Machine-learning estimates, not calculations

Compound & Functional & Remark & Work of separation [J/m2] \\
\hline
TaB(001) [Cmcm] covered by Cr$_2$AlC(0001) [P6$_3$/mmc] & ML-estimated r²SCAN+rVV10 & - & 4.96 \\
Pm-3m FeNi3(110) on P-62m SrAs(10-10) & ML-estimated r²SCAN+rVV10 & this method failed a lab check: work of separation & 2.39 \\
RbLuO$_2$(0001) [R$\bar{3}$m] covered by CuI(110) [F$\bar{4}$3m] & ML-estimated r²SCAN+rVV10 & - & 0.4 \\
CuAl$_2$(211) [I4/mcm] covered by NbP(103) [I4$_1$md] & ML-estimated r²SCAN+rVV10 & - & 2.26 \\
AlInN$_2$(010) [Pmc2$_1$] [wurtzite (10-10)] covered by Zn$_2$PN$_3$(100) [Cmc2$_1$] & ML-estimated r²SCAN+rVV10 & - & 1.64 \\
ScAlN$_2$(010) [Pmc2$_1$] [wurtzite (10-10)] covered by TaNi$_2$(112) [I4/mmm] & ML-estimated r²SCAN+rVV10 & this method failed a lab check: work of separation & 2.53 \\
HfSiS(001) [P4/nmm] covered by BaPd(010) [Cmcm] & ML-estimated r²SCAN+rVV10 & - & 0.8 \\
ScGe$_2$(001) [Cmcm] covered by Mg(10$\bar{1}$1) [P6$_3$/mmc] & ML-estimated r²SCAN+rVV10 & - & 1.93 \\